Machine-learning estimates, not calculations

Task: estimate the ML-estimated r²SCAN+rVV10 result for tetragonal ZnF₂ (100) on monoclinic LaVO₄ (010).
Answer: W_sep 0.8 J/m²

Q: What does ML-estimated r²SCAN+rVV10 give for P63/mmc Tm(0001) on P6/mmm NdGa2(10-11)?
A: The W_sep is 2.6 J/m².

Task: estimate the ML-estimated r²SCAN+rVV10 result for tetragonal ZrAl₃ (001) on orthorhombic LaRh (111).
Answer: W_sep 3.1 J/m²

Q: What does ML-estimated r²SCAN+rVV10 give for CrB-type TaB (111) on orthorhombic Co₂Si (101)?
A: The W_sep is 5.4 J/m².

Q: What does ML-estimated r²SCAN+rVV10 give for tetragonal Sn (101) on WC-type ZrTe (112̄0)?
A: The W_sep is 1.4 J/m².

Task: estimate the ML-estimated r²SCAN+rVV10 result for the interface between Sc (0001) and Zr-terminated Zr₂SnC (0001) (remark: this method has passed no lab check, and failed one on pairs that react).
Answer: W_sep 3 J/m²

Q: What does ML-estimated r²SCAN+rVV10 give for tetragonal Nb₃B₂ (100) on tetragonal RbAlF₄ (100) (remark: this method failed a lab check: work of separation)?
A: The W_sep is 1 J/m².

Q: What does ML-estimated r²SCAN+rVV10 give for P63/mmc PdTe(10-11) on I-42m V3S(100)?
A: The W_sep is 2.5 J/m².

Task: estimate the ML-estimated r²SCAN+rVV10 result for hexagonal Nb₃S₄ (101̄0) on cubic MgAu (110).
Answer: W_sep 1.7 J/m²

Task: estimate the ML-estimated r²SCAN+rVV10 result for monoclinic Ni₃Sn₄ (001) on body-centered tetragonal In (101).
Answer: W_sep 1.4 J/m²

Task: estimate the ML-estimated r²SCAN+rVV10 result for rhombohedral NaInS₂ (101̄1) on tetragonal Bi₂O₂Se (101).
Answer: W_sep 0.6 J/m²

Task: estimate the ML-estimated r²SCAN+rVV10 result for defect chalcopyrite ZnIn₂Se₄ (001) on cubic GaAs (100).
Answer: W_sep 2.1 J/m²

Task: estimate the ML-estimated r²SCAN+rVV10 result for hexagonal Pd₂Si (0001) on monoclinic TaTe₂ (201̄).
Answer: W_sep 1.3 J/m²

Q: What does ML-estimated r²SCAN+rVV10 give for hexagonal NbAu₂ (112̄0) on CaCu5-type ThIr₅ (101̄0)?
A: The W_sep is 4.1 J/m².

Q: What does ML-estimated r²SCAN+rVV10 give for cubic HfRu (111) on cubic Mg₂Ge (111) (remark: this method failed a lab check: work of separation)?
A: The W_sep is 3.6 J/m².

Task: estimate the ML-estimated r²SCAN+rVV10 result for M'-GdTaO₄ (001) on orthorhombic Rh₂O₃ (100).
Answer: W_sep 2.4 J/m²

Task: estimate the ML-estimated r²SCAN+rVV10 result for the interface between La (001) and B-terminated VB₂ (0001) (remark: this method has passed no lab check, and failed one on pairs that react).
Answer: W_sep 4 J/m²

Q: What does ML-estimated r²SCAN+rVV10 give for TaN (101̄0) [P6̄m2] on tetragonal TlInSe₂ (211) (remark: this method failed a lab check: work of separation)?
A: The W_sep is 0.6 J/m².

Q: What does ML-estimated r²SCAN+rVV10 give for CsCl-type YbIn (111) on orthorhombic LaGaO₃ (110) (remark: this method failed a lab check: work of separation)?
A: The W_sep is 1.7 J/m².

Q: What does ML-estimated r²SCAN+rVV10 give for cubic NdB₆ (111) on α2-Ti₃Al (202̄1)?
A: The W_sep is 3.1 J/m².

Task: estimate the ML-estimated r²SCAN+rVV10 result for the interface between Ba (110) and C49-structured TiSi₂ (001) (remark: this method has passed no lab check, and failed one on pairs that react).
Answer: W_sep 1.6 J/m²

Task: estimate the ML-estimated r²SCAN+rVV10 result for the interface between Mg (0001) and NbSi₂ (112̄1) (remark: this method has passed no lab check, and failed one on pairs that react).
Answer: W_sep 2 J/m²

Q: What does ML-estimated r²SCAN+rVV10 give for bcc Na (100) on tetragonal Y₂Ge₂O₇ (001) (remark: this method failed a lab check: work of separation)?
A: The W_sep is 0.8 J/m².

Task: estimate the ML-estimated r²SCAN+rVV10 result for tetragonal CoPt (100) on monoclinic Te₂O₅ (001) (remark: this method failed a lab check: work of separation).
Answer: W_sep 1.8 J/m²